# Properties predicted by machine learning for known or invented materials

C:H glass (33 at.% C and 67 at.% H, 2.215 g/cc) by ML-r²SCAN+rVV10 (remark: a learned potential made the glass) → E_form -0.1 eV atom⁻¹
amorphous In57Sn32Ni11 oxide by ML-r²SCAN+rVV10 (remark: a learned potential made the glass) → E_form -1.8 eV atom⁻¹
amorphous Ge55In22Te23 by ML-r²SCAN+rVV10 (remark: a learned potential made the glass) → E_form 0.0 eV atom⁻¹
Zn15.7Sn14.5In10.1O59.8 glass by ML-r²SCAN+rVV10 (remark: a learned potential made the glass) → E_form -1.7 eV atom⁻¹
Ge24.3Zr9O66.7 glass by ML-r²SCAN+rVV10 (remark: a learned potential made the glass) → E_form -2.2 eV atom⁻¹
Sn11.1Zn9.9In9.9Ga8.7O60.2 glass by ML-r²SCAN+rVV10 (remark: a learned potential made the glass) → E_form -1.8 eV atom⁻¹
gallium-germanium-selenium glass (24 at.% Ga, 43 at.% Ge and 33 at.% Se) by ML-r²SCAN+rVV10 (remark: a learned potential made the glass) → E_form -0.2 eV atom⁻¹
SiN:H glass (28 at.% Si, 57 at.% N and 15 at.% H, 2.571 g/cc) by ML-r²SCAN+rVV10 (remark: a learned potential made the glass) → E_form -1.0 eV atom⁻¹
Ti17.9La7.9Ta4.8Sc3.8O65.5 glass by ML-r²SCAN+rVV10 (remark: a learned potential made the glass) → E_form -3.5 eV atom⁻¹
amorphous Co72Bi20La8 oxide by ML-r²SCAN+rVV10 (remark: a learned potential made the glass) → E_form -1.7 eV atom⁻¹
amorphous Al41Si34B22Ni3 oxide by ML-r²SCAN+rVV10 (remark: a learned potential made the glass) → E_form -2.9 eV atom⁻¹
non-crystalline cobalt-boron (81 at.% Co and 19 at.% B) by ML-r2SCAN (remark: a learned potential made the glass) → E_form 0.0 eV atom⁻¹